| Compound | Symmetry | Functional | Result |
|---|---|---|---|
| Sc4Sb2S9 | Ccc2 | ML-DFT (r2SCAN) | high-frequency dielectric constant ε_∞ (r2SCAN) 8.6 |
| Li4VF7 | I-4 | ML-hybrid DFT (HSE06) | ε_inf 1.99 |
| K4Y3TlTeO10 | Cc | ML-hybrid DFT (HSE06) | ε_inf 3.56 |
| AgB2Mo4O16 | P-1 | ML-hybrid DFT (HSE06) | ε_inf 4.09 |
| MgMn2V2O8 | C2/m | ML-r²SCAN+U and HSE06 | ε_inf 4.17 |
| CaO2 | Pnma | ML-DFT (r2SCAN) | ε_inf 3.17 |
| RbCl | Cmcm | ML-r²SCAN and r²SCAN+rVV10 | ε_inf 2.38 |
| Pb2ZrMoO6 | P21/c | ML-hybrid DFT (HSE06) | ε_inf 6.57 |
| LiZnGaS3 | Cm | ML-hybrid DFT (HSE06) | ε_inf 4.70 |
| ZrPtGe | F-43m | ML-DFT (r2SCAN) | ε_inf 15.7 |
| Cs12BaNb14O42 | P1 | ML-DFT (r2SCAN) | ε_inf 3.66 |
| ZrNF | R-3m | ML-hybrid DFT (HSE06) | ε_inf 5.15 |
| KLiRhF5 | C2/c | ML-hybrid DFT (HSE06) | ε_inf 2.33 |
| LiAg2GaF6 | P21/c | ML-hybrid DFT (HSE06) | ε_inf 2.54 |
| LiNbS3 | R-3c | ML-hybrid DFT (HSE06) | ε_inf 12.9 |
| Mg6Sr2TeSe2S5 | P-4m2 | ML-DFT (r2SCAN) | high-frequency dielectric constant ε_∞ (r2SCAN) 4.39 |
| TaZn2CoPdN4 | P-1 | ML-DFT (r2SCAN) | high-frequency dielectric constant ε_∞ (r2SCAN) 13.1 |
| Na2PtF6 | P-3m1 | ML-r²SCAN and HSE06 | ε_inf 2.29 |
| BrF | Cmcm | ML-r²SCAN and r²SCAN+rVV10 | ε_inf 3.94 |
| Mn6Cu6Ni2WO20 | R-3m | ML-DFT (r2SCAN) | high-frequency dielectric constant ε_∞ (r2SCAN) 10.7 |
| SrAs2Fe4O12 | Cc | ML-hybrid DFT (HSE06) | ε_inf 4.29 |
| CuTeAsSe2S2 | P3m1 | ML-HSE06, on the structure from r²SCAN+rVV10 | HSE06 electronic dielectric constant 19.7 |
| Rb2Sr2CrCl2F15 | Pbcm | ML-hybrid DFT (HSE06) | ε_inf 2.21 |
| LiSbS2 | Imm2 | ML-DFT (r2SCAN) | high-frequency dielectric constant ε_∞ (r2SCAN) 10.1 |
| LaGd15Cu16O48 | R32 | ML-hybrid DFT (HSE06) | ε_inf 7.27 |
| Sr2CaTm4Sc2O12 | Cc | ML-DFT (r2SCAN) | high-frequency dielectric constant ε_∞ (r2SCAN) 3.96 |
| TcSO6F | P21/c | ML-hybrid DFT (HSE06) | ε_inf 2.88 |
| SrCd2As2 | C2/c | ML-hybrid DFT (HSE06) | ε_inf 10.7 |
| MgP2O6 | Pmna | ML-DFT (r2SCAN) | ε_inf 2.41 |
| Ag2(SO3)F2 | Pbcn | ML-DFT (r2SCAN) | ε_inf 2.87 |
| Li20La3YS16 | P1 | ML-DFT (r2SCAN) | ε_inf 4.43 |
| AlSnTe3 | P-31m | ML-DFT (r2SCAN) | high-frequency dielectric constant ε_∞ (r2SCAN) 10.5 |